{"compound": "CeCl₆KRb₂", "space_group": "C2/m, no. 12", "method": "ML-HSE06", "estimated electronic band gap [eV]": 4.56}
{"compound": "Li₂NaNi₃Sn₃", "space_group": "R3̄c, no. 167", "method": "ML-HSE06", "estimated electronic band gap [eV]": 0.00}
{"compound": "Ba₃₁CuO₃₄SiZn", "space_group": "P1̄, no. 2", "method": "ML-HSE06", "estimated electronic band gap [eV]": 1.41}
{"compound": "BaMnO₈Ta₂", "space_group": "P321, no. 150", "method": "ML-HSE06", "estimated electronic band gap [eV]": 3.94}
{"compound": "O₁₂Pb₄SnTi₃", "space_group": "I4mm, no. 107", "method": "ML-HSE06", "estimated electronic band gap [eV]": 3.16}
{"compound": "ErKMo₂O₈", "space_group": "Pbcn, no. 60", "method": "ML-HSE06", "remark": "4f levels left out", "estimated electronic band gap [eV]": 5.08}
{"compound": "Ge₄SbSe₅", "space_group": "Immm, no. 71", "method": "ML-HSE06", "estimated electronic band gap [eV]": 0.00}
{"compound": "Br₄Cs₂F₂Pu", "space_group": "C2/m, no. 12", "method": "ML-HSE06", "estimated electronic band gap [eV]": 2.42}